# Neural-network predictions for real and hypothetical materials (not calculations)

ML-r²SCAN run on CrNi12CuGa2 (I4/mmm) finished: predicted E_gap = 0.00 eV
ML-r²SCAN run on Mn6Co2Si5Ir (P4mm) finished: bulk modulus = 158 GPa